A fitted model's guesses for possibly hypothetical materials:

1. PuCdF6 [R-3, no. 148]: ML-r2SCAN+U distance to the next valence band of its spin 0.041 eV
2. CuCs2F5 [P4/mmm, no. 123]: ML-r2SCAN+U distance to the next valence band of its spin 0.502 eV
3. WFeS4 [P2/c, no. 13]: ML-r2SCAN+U distance to the next valence band of its spin 0.029 eV
4. VInMgO4 [P4122, no. 91]: ML-r2SCAN+U distance to the next valence band of its spin 0.001 eV
5. CrFeZnO4 [P4122, no. 91]: ML-r2SCAN+U distance to the next valence band of its spin 0.004 eV
6. CrTeO4F [P-1, no. 2]: ML-r2SCAN+U distance to the next valence band of its spin 0.073 eV
7. VNaRb2I6 [C2/m, no. 12]: ML-r2SCAN+U+rVV10 distance to the next valence band of its spin 0.016 eV
8. Tl2CuHgCl6 [C2/m]: ML-r2SCAN+U distance to the next valence band of its spin 0.204 eV
9. Ni2Cu2O7 [Fdd2, no. 43]: ML-r2SCAN+U distance to the next valence band of its spin 0.015 eV
10. CrNaBr3 [P21/c, no. 14]: ML-r2SCAN+U+rVV10 distance to the next valence band of its spin 0.001 eV
11. FeVO4H2 [P21/m, no. 11]: ML-r2SCAN+U distance to the next valence band of its spin 0.027 eV
12. NiGa6Ti3Mg2O18 [P21/c, no. 14]: ML-r²SCAN distance to the next valence band of its spin 0.005 eV